- GaCs3Si3P5 (R32): ML-r²SCAN+rVV10 shear modulus G 17.7 GPa
- barium hafnium oxide (Ba2HfO4) (I4/mmm), nitrogen-on-oxygen substitution: an ML model of the study of a defect (r²SCAN, against HSE06's band edges) (remark: further charges may be stable) mid-gap defect formation energy in the most favourable chemical-potential limit 1.22 eV
- ScLa2Rb3Se3S3 (C2/m): ML-DFT (r2SCAN) compression modulus 38.0 GPa
- amorphous Si56Al28B16 oxynitride with 58% N: ML-r²SCAN+rVV10 (remark: a learned potential made the glass) gravimetric density 2.80 g/cm³
- I41/amd Sn(100) on Fd-3m Mg2GeO4(110): ML-r²SCAN+rVV10 (remark: this method failed a lab check) work of separation 1.25 J/m^2
- orthorhombic ZrGeTe4(010) contacted by cubic FeCo(110): ML-r²SCAN+rVV10 with HSE06 band edges (remark: this method failed a lab check) Schottky barrier height for electrons 0.36 eV
- HfRh/Si(110) contact, with Au segregation: ML-DFT (r2SCAN) interfacial energy 0.12 J/m^2
- ErZn3 (Pm-3m), (210) surface: ML-BEEF-vdW, on RPBE's structures E_ads of CO (BEEF-vdW) -1.09 eV
- CsBO2 (I-42d): ML-r²SCAN+rVV10 average lattice thermal conductivity κ_L at room temperature without isotope scattering (Boltzmann transport equation, r2SCAN) 3.4 W/(m K)
- MnBC5O5Cl2 (Fdd2): ML-r²SCAN+U+rVV10 CBM effective mass 8.9 m_0
- Rb2Ba2BiRu2F18 (P-1): ML-DFT (r2SCAN) CBM effective mass 34 m_0
- calcium tin oxide (Ca2SnO2) (P4/nmm), (001) face: ML-r²SCAN+rVV10 γ_surf 0.73 J/m^2
- Hf2UY9 (R-3m), (10-11) surface: ML-DFT (r2SCAN) γ_surf 1.15 J/m^2
- C8H11NO3S2 (P-1): ML-r²SCAN+rVV10 hole effective mass m_p* 6.6 m_0
- Ag6Gd3Rb2CsBr18 (Pca2_1): ML-DFT (r2SCAN) shear modulus G 7.1 GPa
- Pd5Zn2Al (Pbam): ML-DFT (r2SCAN) formation energy from the elements -0.66 eV atom⁻¹
- Ru4ZnSi3 (P4/mmm): ML-PBEsol + SOC electron-phonon resistivity at 300 K 6.8 μΩ-cm
- Cs7AsTe2 (Pnnm): ML-r²SCAN+rVV10 predicted E_gap 0.69 eV
- a-Nb0.89Zr0.11OxNy (N/(N+O) = 0.77): ML-r²SCAN with HSE06's shift (remark: a learned potential made the glass; this method failed a lab check) predicted Tauc gap energy E_T 2.69 eV
- GdB2/Ge(111) contact: ML-DFT (r2SCAN) interfacial energy 0.26 J/m^2
- Ni3Cr4As6O24 (P-1), (010) face, from the bulk band edges: ML-r²SCAN+U ionisation energy 6.63 eV
- cubic Bi2Sn2O7(110) contacted by tetragonal TiAl3(112): ML-r²SCAN+rVV10 with HSE06 band edges (remark: this method failed a lab check) Schottky barrier height for electrons 0.71 eV
- ordered In0.5Ga0.5P (P-4m2), Ga_i migration, ion charge: 3, path: the easiest: ML-HSE06 on a learned potential's paths activation barrier for hopping 1.13 eV
- a-Ta2O5-SiO2-HfO2 (34.2 mol% Ta2O5 and 4 mol% HfO2, balance SiO2): ML-r²SCAN+rVV10 (remark: a learned potential made the glass) gravimetric density 5.14 g/cm³